In place of calculations or measurements, all entries below give a machine-learned model's estimate of what the named method would yield. Some random noise has been added.

The entry for the Pt_i defect in the interfacial region of ScGe/Si(001) (remark: an idealized interface) records the estimated r2SCAN segregation energy as -1.91 eV.
The segregation energy (minimum dopant energy over interface sites minus its energy within the semiconductor) for Te on the Si sublattice at an interface site in the CaSi/SiGe(001) stack (remark: an idealized interface), according to estimated r2SCAN, is -2.98 eV.
For one Pt atom in an interstitial position at the buried interface of YZn (relaxed from COD 1541248)-covered Si(110) (remark: an idealized interface), we find the estimated r2SCAN interfacial segregation energy (energy at the preferred interface site, taking the semiconductor interior as zero) to be -2.3 eV.
The estimated r2SCAN data give the segregation energy (energy change on moving the dopant from inside the semiconductor to its most stable interface site) for the S_i defect at the boundary between Ge(001) and a film of Ca5Si3 (remark: an idealized interface) as -4.9 eV.
Property: interface segregation energy; system: Li on Ge(111) with substitutional Sn on the Ge site at the interface (remark: an idealized interface); estimated r2SCAN value: -0.3 eV.
In the estimated r2SCAN description of Al occupying one Si site at the interface of Sc2Pt on Si(111) (remark: an idealized interface), the interfacial segregation energy (energy at the preferred interface site, taking the semiconductor interior as zero) is -0.9 eV.
Modelling one Ti atom in an interstitial position at the boundary between Ge(110) and a film of Ru (remark: an idealized interface) with estimated r2SCAN, one finds that the best-site segregation energy is about -2.81 eV.
This section concerns Sb on the Si sublattice at the boundary between Si(001) and a film of ScNiSi (remark: an idealized interface), whose segregation energy (energy change on moving the dopant from inside the semiconductor to its most stable interface site) in estimated r2SCAN is about -0.85 eV.
Method: estimated r2SCAN; property: interface segregation energy (referenced to the dopant inside the semiconductor, negative if the best interface site attracts it); structure: the C-on-Ge substitution where Ag meets Ge(001) (remark: an idealized interface); value: about 0.5 eV.
